ML-r²SCAN+rVV10 with HSE06 band edges predicts that InTaO4(−111) covered by CuZn(110) has an Ec − EF at the interface of 1.96 eV.